Na2YMn2Zr2N6H (Cm, monoclinic), (131)-oriented surface
functional: ML-r²SCAN
surface energy: 1.03 J/m²

Y2ZrSn(BO3)4 (R-3, rhombohedral), (01-12)-oriented surface
functional: ML-r²SCAN
surface energy: 0.72 J/m²

La6Hf12Ga4As9 (C2/m, monoclinic), (11-1)-oriented surface
functional: ML-r²SCAN
surface energy: 1.39 J/m²

ordered Al0.25Ga0.75P (P-43m, cubic), (110)-oriented surface
functional: ML-r²SCAN
surface energy: 0.96 J/m²

LiMgNbPdO6 (Pmc21), (010) surface
functional: ML-r²SCAN
surface energy: 1.17 J/m²

MgTaPt (Fmm2, orthorhombic), (010)-oriented surface
functional: ML-r²SCAN
surface energy: 1.68 J/m²

W31Ge (Fm-3m, cubic), (110)-oriented surface
functional: ML-r²SCAN
surface energy: 3.38 J/m²

LiSrZnAlS4 (I-4), (110) surface
functional: ML-r²SCAN
surface energy: 0.62 J/m²

Cl13Co3 (P4/mmm, tetragonal), (113)-oriented surface
functional: ML-r²SCAN
surface energy: 0.08 J/m²

RbKAs (R-3m, rhombohedral), (10-10)-oriented surface
functional: ML-r²SCAN
surface energy: 0.24 J/m²

TiZn2 (P63/mmc), (11-22) surface
functional: ML-GGA-PBEsol
surface energy: 1.87 J/m²

LiHgPb2 (P4/mmm, tetragonal), (110)-oriented surface
functional: ML-r²SCAN
surface energy: 0.34 J/m²

Sr2PBr (I-42d), (110) surface
functional: ML-r²SCAN
surface energy: 0.49 J/m²

MgZnSiO4 (R-3, rhombohedral), (10-17)-oriented surface
functional: ML-GGA-PBEsol
surface energy: 0.99 J/m²

LiAl2VN4 (I-42m, tetragonal), (102)-oriented surface
functional: ML-r²SCAN
surface energy: 2.14 J/m²

La3OsCl3 (P21/m, monoclinic), (10-1)-oriented surface
functional: ML-r2SCAN+rVV10
surface energy: 0.42 J/m²